Task: estimate the ML-r2SCAN result for NaV5Se8 [Cm, no. 8] (remark: without LO-TO splitting).
Answer: top zone-centre optical mode 307 cm^-1

Q: What does ML-r2SCAN give for crystalline Ru3W/a-ZrO2 (remark: a learned potential made the glass; this method failed a lab check)?
A: The effective metal work function is 4.28 eV.

Q: What does ML-r2SCAN with HSE06 band edges give for the nickel diarsenide/InGaP2 (001) interface (remark: this method failed a lab check)?
A: The ΦBn is 1.00 eV.

Q: What does ML-HSE06 with spin–orbit coupling give for In0.3125Ga0.6875As/In0.6875Ga0.3125As0.3125P0.6875 on InP(001) (remark: this method failed a lab check)?
A: The conduction band offset Ec(In0.6875Ga0.3125As0.3125P0.6875) − Ec(In0.3125Ga0.6875As) is 0.21 eV.

Task: estimate the ML model of a dielectric-dependent hybrid with spin–orbit coupling result for KNbO3/Y0.5Bi0.5Al0.25Sc0.75O3 on CaHf0.25Ti0.75O3(001) (remark: this method failed a lab check).
Answer: valence band offset Ev(KNbO3) − Ev(Y0.5Bi0.5Al0.25Sc0.75O3) -1.19 eV

Q: What does ML-r2SCAN+rVV10 with HSE06 band edges give for 1L-α-In2Se3 (tetrahedral indium down)/ruthenium (0001) (remark: this method failed a lab check)?
A: The ΦBn is 0.15 eV.

Task: estimate the ML-r2SCAN result for Zn2Ge2AsP3 [C2, no. 5] (remark: without LO-TO splitting).
Answer: top zone-centre optical mode 384 cm^-1

Task: estimate the ML-GW (G0W0 from r2SCAN) result for ZnGa2GeN4 [I-4, no. 82].
Answer: predicted band gap 3.19 eV